These notes report only estimates from a machine-learned model of what the named methods would give, not calculations or measurements. Some random noise has been added.

[ML-estimated HSE06] The interstitial detachment energy (cost of moving the added interstitial far from the cluster, all species neutral) for the complex formed when an interstitial Zn atom joins the dopant-decorated vacancy GeV in Si is 5.0 eV.
The ML-estimated r2SCAN functional places the interfacial dopant segregation energy for a single Nb interstitial where PtGe2 meets Si(001) (remark: an idealized interface) at about -2.2 eV.
Within the ML-estimated HSE06 approximation, the defect-pair binding energy (all species neutral, positive for attraction) for the Pt-on-Ga substitution and an extra F atom between lattice sites side by side in GaN takes the value 1.9 eV.
In the case of an extra Cu atom between lattice sites at the interface between LaSi2 and Ge(001) (remark: an idealized interface), the segregation energy from ML-estimated r2SCAN is -2.5 eV.
Within ML-estimated HSE06, the association energy (energy released on pairing, with all species neutral) for the W_Zn substitutional defect directly beside the Sc-on-Zn substitution in crystalline InGaZnO4, with Ga and Zn ordered in rows comes to about -0.17 eV.
At the ML-estimated r2SCAN+rVV10 level, the relaxed separation work (lower of the values for leaving the impurity on the film or on the substrate) for Sr-ended SrZrO3(101) (orthorhombic perovskite structure) covered first with 1.3e15 atoms/cm² of F and then with Cu(111) (remark: this method failed a lab check: a work of adhesion's change between two substrates) is about 1.1 J/m².
Our ML-estimated HSE06 estimate of the interstitial-to-cluster binding energy for a single vanadium interstitial bound to a vacant site bordered by four Ge in substitutional positions in silicon (remark: all defects neutral) is about 3.01 eV.
Question: For one Si atom in place of a host O atom with an extra Ag atom between lattice sites as its nearest neighbour in SnO2, what is the pair binding strength (energy by which the neutral pair lies below its separate neutral constituents) in ML-estimated HSE06? Answer: 1.6 eV.
We report the ML-estimated r2SCAN interfacial segregation energy for the O_i defect where La5Si3 (relaxed from COD 1531377) meets Ge(001) (remark: an idealized interface) as -4.5 eV.
Going by ML-estimated r2SCAN, the segregation energy per atom (most stable interface position minus a position inside the semiconductor) for substitutional Sn on the Ge site where TiSi meets Ge(111) (remark: an idealized interface) should be -0.06 eV.
The interfacial work of separation for Pt(111) on PdCoO2(01-12) (delafossite structure) with Cl at 10.6 atoms per nm² where the two meet (remark: not checked against measurements), according to ML-estimated r2SCAN, is about 0.53 J/m².
Checked the ML-estimated r2SCAN impurity-modified work of separation for the Cu(001)/Ta-ended aluminium diboride-type TaB2(0001) junction incorporating 7.6e14 atoms/cm² of O (remark: not checked against measurements) and got 1.4 J/m².
If you need the segregation energy (energy change on moving the dopant from inside the semiconductor to its most stable interface site) for interstitial C at the Si(110) face beneath a layer of Er3Si5 (AlB2 type with ordered vacancies) (remark: an idealized interface), ML-estimated r2SCAN gives -3.64 eV.
